# Machine-learning estimates (not simulated directly)

We ran ML-r2SCAN+rVV10 on CaSc₂O₄ (001) deposited on AlGaAs₂ (100) [zincblende (110)], lattice match 3 (remark: this method failed a lab check) and found that its work of interfacial separation is 1.15 J/m².
When P-31m Ta2N(10-10) on P-4m2 InGaP2(112) [zincblende (110)] is calculated with ML-r2SCAN+rVV10 (remark: this method failed a lab check), the work of interfacial separation is 2.38 J/m².
When Fm-3m ThGe(100) on I4/mmm WSi2(101), fit 2 is calculated with ML-r2SCAN+rVV10 (remark: this method failed a lab check), the work of interfacial separation is 2.36 J/m².
When CdTe (100) deposited on Sr₄As₂O (001), lattice match 2 is calculated with ML-r2SCAN+rVV10 (remark: this method failed a lab check), the work of interfacial separation is 0.84 J/m².
When Gd₂O₃ (110) deposited on LiNbO₃ (112̄0) is calculated with ML-r2SCAN+rVV10 (remark: this method failed a lab check), the work of interfacial separation is 1.81 J/m².
We ran ML-r2SCAN+rVV10 on P2/c Lu2WO6(001) on Pm-3m SrTiO3(100) (remark: this method failed a lab check) and found that its work of interfacial separation is 2.26 J/m².
We ran ML-r2SCAN+rVV10 on Pnnm CaCl2(010) on F-43m NdPdBi(110) (remark: this method failed a lab check) and found that its work of interfacial separation is 0.71 J/m².
When Fd-3m LiGa(111) on Cc Ga2Se3(010) is calculated with ML-r2SCAN+rVV10 (remark: this method failed a lab check), the work of interfacial separation is 0.98 J/m².